Machine-learning estimates for known or invented materials.

With ML-r2SCAN, we obtain for Ta4BC (space group P2/m) a Re(ε) at 633 nm of 6.0.
Calculations on K4CsB2P3H20 (space group P-1) with ML-r²SCAN with spin–orbit coupling yield an α (VB spin splitting) of 0.0000 eV Å.
Calculations on In0.1875Al0.8125N/In0.125Al0.875N on GaN(10−10) with ML-HSE06 with spin–orbit coupling yield an estimated energy gap of In0.125Al0.875N of 4.15 eV.
Calculations on Ni2BaN4 (space group Cmmm) with ML-r2SCAN yield a longitudinal elastic wave velocity (vl) of 5.15 km/s.
Calculations on Nb4Sr13O23 (space group C2) with ML-r²SCAN with spin–orbit coupling yield a band gap Eg including spin-orbit coupling (r2SCAN) of 3.67 eV.
With ML-r²SCAN+rVV10, we obtain for La(001) on SnO2(101) (rutile structure) an interfacial separation of 1.25 angstrom.
Calculations on Ba5Ag2F12 (space group C2/m) with ML-r2SCAN yield a valence-band separation Ev1 − Ev2 of 0.008 eV.
With ML-r2SCAN, we obtain for Ru4MoV5 (space group P4/mmm) an ε″ (interband, 0.5 eV) of 89.
With ML-PBEsol, we obtain for Ru2WGe (space group Fm-3m) a volume magnetization μ0M of 0.106 T.
Calculations on Al3ZnMg (space group I4mm) with ML-r2SCAN yield a magnetic moment per atom of 0.000 μB/atom.
Calculations on Pt2Re9Fe39Na (space group Amm2) with ML-r2SCAN yield an ε″ (interband, 1.25 eV) of 39.8.
With ML-r2SCAN, we obtain for Lu4SiBi15Ir3Se15 (space group I4/mmm) a ρ0λ product of 41.8 ×10⁻¹⁶ Ω m².
Calculations on BaP2N4 (space group P212121) (at 300 K) with ML-r2SCAN yield a κL along c of 7.4 W m⁻¹ K⁻¹.
Calculations on Au4Ba4N (space group I4/mmm) with ML-r2SCAN yield a bulk modulus under hydrostatic loading of 39 GPa.
Calculations on Ba4OS3 (space group Pmm2) with ML-r²SCAN+rVV10 yield a highest zone-center longitudinal optical phonon frequency of 323 cm^-1.
Calculations on CeMg2Li2O5 (space group C2/m) with ML-r2SCAN yield a valence-band separation Ev1 − Ev2 of 0.144 eV.
Calculations on PtLi2TeO6 (space group P3) with ML-r2SCAN yield a longitudinal piezoelectric g constant maximised over direction of 41 mV m/N.
Calculations on Al(100) on a TiAl(101) substrate with ML-r²SCAN+rVV10 yield a ΔΦ (Al relative to TiAl) of -0.05 eV.
Calculations on NiAl(110) on W2C(101) (ζ-Fe2N structure) with ML-r²SCAN+rVV10 (remark: this method failed a lab check) yield a work of adhesion (capped at twice the metal surface energy) of 3.43 J m⁻².
Calculations on Rh2MoMn4Ta2O18 (space group Cmcm) with ML-r2SCAN yield a width of the magnon spectrum of 82 meV.
Calculations on GeAlRh2 (space group P321) with ML-r2SCAN yield an unscreened free-carrier plasma energy ħω_p of 2.86 eV.
With ML-r²SCAN+rVV10 shifted to the HSE06 gap, we obtain for CaK2GeS3 (space group P-1) a direct contribution to the absorption coefficient at 589 nm of 0.0 per μm.
With ML-r2SCAN, we obtain for Ga4Rh4CoCa (space group P4/mmm) an elastic anisotropy index Aᵁ of 0.232.
With ML-r²SCAN+U and HSE06, we obtain for MgTeMoO6 (space group P42nm) an abs(dh) of 2.50 pC/N.